Surrogate-model predictions for possibly hypothetical materials:

| Formula | Symmetry | System | Functional | Remark | Result |
|---|---|---|---|---|---|
| ordered Cs0.5K0.5SrVS4 | P21 | - | ML-DFT (PBEsol) | - | elastic shear modulus 11.6 GPa |
| amorphous Zr61B19Ca10Hf10 | - | - | ML-r2SCAN meta-GGA | a learned potential made the glass | formation energy per atom (E_form) -0.01 eV/atom |
| ThOs4As9P3 | Cmc21 | - | ML-r2SCAN meta-GGA | - | hole mass 0.71 m₀ |
| Li2O (110)–TiN (001) interface | - | - | ML-r²SCAN+rVV10 with HSE06 band edges | - | Ec − EF at the interface 2.65 eV |
| cubic LuS (100)/tetragonal BaHfN2 (001) interface | - | - | ML-r²SCAN+rVV10 with HSE06 band edges | this method failed a lab check | Ec − EF at the interface 0.17 eV |
| orthorhombic KCuO2 (110)/cubic AlSb (110) heterojunction | - | - | ML-r²SCAN+rVV10 with HSE06 band edges | - | Ev(film) - Ev(substrate) -2.19 eV |
| cubic NbC (100)/tetragonal AgIn5Se8 (001) interface | - | - | ML-r²SCAN+rVV10 with HSE06 band edges | this method failed a lab check | Ec − EF at the interface -0.29 eV |
| PtTe2/InGaP2 (001) contact | - | - | ML-r2SCAN meta-GGA | - | interface energy 0.53 J m⁻² |
| Y in Cu at 750 K | - | - | ML-r2SCAN meta-GGA | - | grain boundary segregation free energy -1.42 eV |
| NbAu2/AlSb (001) contact | - | - | ML-r2SCAN meta-GGA | - | interface energy 0.79 J m⁻² |
| Co2GaF7 | Pmna | - | ML-r²SCAN+U | - | formation energy from the elements -2.56 eV/atom |
| a-Si0.6Hf0.4O2/4H-SiC heterojunction | - | - | ML-r²SCAN with hybrid band edges | a learned potential made the glass; this method failed a lab check | Ec(insulator) - Ec(semiconductor) 2.00 eV |
| BaNiB2O5 | P1 | (100) surface, from the bulk band edges | ML-r²SCAN+U | - | ionization potential (IP) 5.48 eV |
| Zr2BeNi | Amm2 | - | ML-r2SCAN meta-GGA | - | estimated electronic band gap 0.00 eV |
| a-Ta-Hf-O (cation ratio Ta:Hf = 75:25) | - | - | ML-r²SCAN+rVV10 | a learned potential made the glass | Young's modulus (Y) 102 GPa |
| Sr0.5Pb0.5SnO3/SrSnO3 on BiInO3(001) | - | - | an ML model of a dielectric-dependent hybrid+SOC | this method failed a lab check | Ev(first layer) - Ev(second layer) 1.01 eV |